Learned estimates of DFT results for possibly hypothetical materials (not simulated directly).

formula  symmetry  functional  remark  result
PdIn5  I4/mcm  ML-DFT-r2SCAN  probably metallic, and in good metals electrons carry most of the heat  minimum lattice contribution to the thermal conductivity 0.491 W/m·K
AgK2VCl6  C2/m  ML-r2SCAN+U+rVV10 shifted to the HSE06 gap  -  predicted absorption onset energy minus bandgap 0.126 eV
SiO2N  P2/m, no. 10  ML-r2SCAN+SOC  -  spin splitting ΔE_VB 0.00 meV
WS4O5F20  P-1, no. 2  ML-r2SCAN+rVV10  -  predicted lowest direct bandgap 4.09 eV
CaRh2F8  C2/m  ML-r2SCAN and HSE06  -  refractive index anisotropy (Δn) 0.186
Zr5BaSn3  C2/m, no. 12  ML-DFT-r2SCAN  -  absorption cross section per unit volume of a small sphere in water from 400 to 700 nm 15.2 μm²/μm³
Mg3Sc6In6GaNi2Rh3  P4/mmm, no. 123  ML-DFT-r2SCAN  -  reflectance at 450 nm 50.7 %
Rb2Ba3Ag18  R-3m  ML-DFT-r2SCAN  -  stiffness coefficient c12 33 GPa
I4/mmm Y2BiO2(101) on Pnma PtSi(011)  -  ML-r2SCAN+rVV10  -  contact potential difference (CPD) -1.73 eV
Sc4Pt3Hf  R-3m, no. 166  ML-DFT-r2SCAN  -  reflectivity at the bottom of the spectral dip 28.3 %
MgO(100)/BaAl2Te4(100) heterojunction  -  ML-r2SCAN+rVV10 with HSE06 band edges  -  conduction band discontinuity ΔE_c (positive if higher in MgO) 4.04 eV
PbCoF6  R-3, no. 148  ML-r2SCAN+U and HSE06  -  highest infrared-active longitudinal optical mode frequency 568 cm⁻¹
YGe2  P6222, no. 180  ML-DFT-r2SCAN  -  maximum phonon frequency 230 cm⁻¹
Zr6RhZn5  Immm  ML-DFT-r2SCAN  -  imaginary dielectric function ε_2 (interband only) at 2 eV 23.6
Rb2ZnCl4  Pnma, no. 62  ML-r2SCAN+rVV10  -  spin-orbit-corrected cohesive energy E_coh 3.18 eV per atom
Rb2La2Zr3O10  I4/mmm, no. 139  ML-DFT-HSE06  -  reflectance R (hν < E_g) 0.099